Machine-learning estimates for known or invented materials (not calculations)

We ran ML-r²SCAN on NbBaF7 (P2_1/m) and found that its hydrostatic bulk modulus is 45 GPa.
When C5H9TmN2O8 (C222_1) is calculated with ML-r2SCAN+rVV10, the hydrostatic bulk modulus is 43 GPa.
When MgCdZnF6 (C2) is calculated with ML-r2SCAN+U, the hydrostatic bulk modulus is 87 GPa.
We ran ML-r²SCAN on YPdIn (P-62m) and found that its hydrostatic bulk modulus is 95 GPa.
When LiUO5B (P2_1/c) is calculated with ML-r²SCAN, the hydrostatic bulk modulus is 64 GPa.
We ran ML-r2SCAN+U on MoLiO3 (Cc) and found that its hydrostatic bulk modulus is 128 GPa.
When Ba2(PO4)I (Pbcm) is calculated with ML-r2SCAN+rVV10, the hydrostatic bulk modulus is 46 GPa.
We ran ML-r²SCAN on RhCo3Te6 (R3) and found that its hydrostatic bulk modulus is 83 GPa.
When Ca2Cu3SnGe2Mo (P1) is calculated with ML-r²SCAN, the hydrostatic bulk modulus is 80 GPa.
When PtPdY2 (Amm2) is calculated with ML-r²SCAN, the hydrostatic bulk modulus is 102 GPa.
When PdNiGa4Sc2 (Cmcm) is calculated with ML-r²SCAN, the hydrostatic bulk modulus is 115 GPa.
We ran ML-r²SCAN on Au3Ni18GaHf4Y3 (P1) and found that its hydrostatic bulk modulus is 166 GPa.